Estimates, from a fitted model

Columns: ML-estimated bulk modulus [gigapascals]; ML-estimated thermal conductivity [W/(cm K)]
Mo3Pd2Rh | 260 0.285
FeV3 [Pm-3n, cubic] | 200 0.242
BiSr | 33 0.063
C3Co10Ge3 | 210 0.122
Mo3Ni2O [P4_132, cubic] | 300 0.055
Ga4O9Y2 | 180 0.083
Ba6Hg3Te4O21 | 110 0.0175
CaP | 58 0.0399
PTm | 100 0.098
GaPt3Y [P4mm, tetragonal] | 160 0.188
Al2Hg2S3Te2 | 36 0.0081
HfOPr3 | 71 0.113
CHf4N6Y2 [P2_1/c, monoclinic] | 210 0.120
HoPd3Ta | 150 0.176
CaMo6N15 | 140 0.119
SmFe0.1Sc0.9O3 | 180 0.0312